Properties predicted by machine learning (not simulated directly)

Formula	Space group	Method	Result
CaLa4Bi5	#71	ML-r2SCAN+rVV10	free-carrier plasma frequency 2.2 eV
Yb3Ge5	#63	ML-DFT (r2SCAN)	free-carrier plasma frequency 2.3 eV
Hf4Mn3Ga	#123	ML-DFT (r2SCAN)	free-carrier plasma frequency 3.1 eV
Hf3CuZn2	#123	ML-DFT (r2SCAN)	free-carrier plasma frequency 3.3 eV
MnSnS3	#62	ML-r2SCAN+rVV10	free-carrier plasma frequency 1.3 eV
La3CoNi	#12	ML-DFT (r2SCAN)	free-carrier plasma frequency 2.2 eV
Rh5Pt6Mo	#65	ML-DFT (r2SCAN)	free-carrier plasma frequency 5.0 eV
La6Au5In	#71	ML-DFT (r2SCAN)	free-carrier plasma frequency 3.6 eV
In4GaAg3Sb4	I4/mmm	ML-DFT (r2SCAN)	free-carrier plasma frequency 5.3 eV
HfZn2In	#123	ML-DFT (r2SCAN)	free-carrier plasma frequency 5.2 eV
Mg2Zn2Fe6PtRh	P63/mmc	ML-DFT (r2SCAN)	free-carrier plasma frequency 3.6 eV
Ni4Bi4Sb3N	Pmn21	ML-DFT (r2SCAN)	free-carrier plasma frequency 3.5 eV
Y2CuGe2	#127	ML-DFT (r2SCAN)	free-carrier plasma frequency 3.2 eV
BaIn3Ga2	C2/m	ML-DFT (r2SCAN)	free-carrier plasma frequency 3.8 eV
La6NiBi2	#189	ML-r2SCAN+rVV10	free-carrier plasma frequency 1.7 eV
Ti2VZnN	#123	ML-DFT (r2SCAN)	free-carrier plasma frequency 1.3 eV
TiGa5Co9Pt5	#160	ML-DFT (r2SCAN)	free-carrier plasma frequency 3.5 eV
Hf3Nb2Si3	#193	ML-DFT (r2SCAN)	free-carrier plasma frequency 2.7 eV
La3Hf4Ti9N4	#59	ML-DFT (r2SCAN)	free-carrier plasma frequency 2.2 eV
LaY4LuPt18	#62	ML-DFT (r2SCAN)	free-carrier plasma frequency 3.1 eV
Sc2CoRu5Ga2	#127	ML-DFT (r2SCAN)	free-carrier plasma frequency 3.0 eV
MnMo13	Fm-3c	ML-DFT (r2SCAN)	free-carrier plasma frequency 5.0 eV
Zn2Au6Ge	P-62m	ML-DFT (r2SCAN)	free-carrier plasma frequency 6.1 eV
PrAlCu14Si6Ru2	#47	ML-DFT (r2SCAN)	intraband plasma energy at the r2SCAN level 3.7 eV
GdPdCu4	#216	ML-DFT (r2SCAN)	free-carrier plasma frequency 4.1 eV
Ac2YGa3Co10Ni3	P1	ML-DFT (r2SCAN)	free-carrier plasma frequency 2.3 eV
CaZr4Ga2	#136	ML-DFT (r2SCAN)	free-carrier plasma frequency 2.3 eV
Sc4Pt2O	#11	ML-DFT (r2SCAN)	free-carrier plasma frequency 2.2 eV
TaCrPt2	#123	ML-DFT (r2SCAN)	free-carrier plasma frequency 4.5 eV
Ba3In20Ag6Ir4Pd	#174	ML-DFT (r2SCAN)	free-carrier plasma frequency 3.2 eV
Ga4Pt5Ta4	#87	ML-DFT (r2SCAN)	free-carrier plasma frequency 2.7 eV
MgZr2TiGa3Fe4	#165	ML-DFT (r2SCAN)	free-carrier plasma frequency 2.1 eV